Estimated by a model fitted to DFT

Al4C3(0001)/As2SO6(001) stack by surrogate r2SCAN+rVV10 -> work of separation per unit area 0.53 J/m2
LaZn(111)/CuAlS2(103) stack by surrogate r2SCAN+rVV10 (remark: this method failed a lab check: work of separation) -> work of separation per unit area 1.92 J/m2
P63/mcm Nb5N6(10-10) on P21212 Pd7Se4(100) by surrogate r2SCAN+rVV10 -> work of separation per unit area 2.96 J/m2
Ta(110) on a TaN(001) (rock salt structure) substrate by surrogate r2SCAN+rVV10 (remark: this method has passed no lab check, and failed one on pairs that react) -> interface separation energy 3.48 J/m2
BP(110)/TlBiTe2(0001) stack by surrogate r2SCAN+rVV10 -> work of separation per unit area 0.57 J/m2
hexagonal MoTe2(0001)/NaI(110) stack by surrogate r2SCAN+rVV10 -> work of separation per unit area 0.22 J/m2
Fddd TiSi2(111) on P63/mmc Co(10-11) by surrogate r2SCAN+rVV10 -> work of separation per unit area 4.18 J/m2
TaRu(101)/Si(111) stack by surrogate r2SCAN+rVV10 (remark: this method failed a lab check: work of separation) -> work of separation per unit area 3.6 J/m2
V(110) on an OsB2(110) (ruthenium diboride type) substrate by surrogate r2SCAN+rVV10 (remark: this method has passed no lab check, and failed one on pairs that react) -> interface separation energy 5.41 J/m2
Pm-3m LaPb3(100) on Fm-3m TbTe(100) by surrogate r2SCAN+rVV10 -> work of separation per unit area 0.95 J/m2
Hf3AlN(010)/ScGe(111) stack by surrogate r2SCAN+rVV10 -> work of separation per unit area 3.02 J/m2
Mo3Si(111)/BeS(111)B stack by surrogate r2SCAN+rVV10 (remark: this method failed a lab check: work of separation) -> work of separation per unit area 2.59 J/m2
tetragonal MoO2(101)/Hf3Te2(001) stack by surrogate r2SCAN+rVV10 -> work of separation per unit area 0.62 J/m2
Sn(100) on a LiCl(110) (rock salt type) substrate by surrogate r2SCAN+rVV10 (remark: this method failed a lab check: a work of adhesion's change between two substrates) -> interface separation energy 0.3 J/m2
Fm-3m CaO(100) on Fm-3m RbF(100) by surrogate r2SCAN+rVV10 -> work of separation per unit area 0.33 J/m2
CoGa(110)/Pd(100) stack by surrogate r2SCAN+rVV10 -> work of separation per unit area 3.88 J/m2
MgSiAs2(101)/GaSb(100) stack by surrogate r2SCAN+rVV10 -> work of separation per unit area 1.19 J/m2
Cr(110) on B2O3(01−11) (trigonal boria structure) by surrogate r2SCAN+rVV10 (remark: this method failed a lab check: a work of adhesion's change between two substrates) -> interface separation energy 1.06 J/m2
YB6(111)/Al(111) stack by surrogate r2SCAN+rVV10 -> work of separation per unit area 1.75 J/m2
Pbcn BiVO4(010) on Pnma Sr2Ge(100) by surrogate r2SCAN+rVV10 -> work of separation per unit area 1.21 J/m2
Pb(001) on a La2O3(0001) (A-type sesquioxide type) substrate by surrogate r2SCAN+rVV10 (remark: this method failed a lab check: a work of adhesion's change between two substrates) -> interface separation energy 0.4 J/m2
V3Ge(111)/TmAu(100) stack by surrogate r2SCAN+rVV10 -> work of separation per unit area 3.32 J/m2
ZrB2(11-20)/PtSi(101) stack by surrogate r2SCAN+rVV10 -> work of separation per unit area 3.54 J/m2
I41/amd Sn(100) on C2/m Ti8Se3(20-1) by surrogate r2SCAN+rVV10 -> work of separation per unit area 3.16 J/m2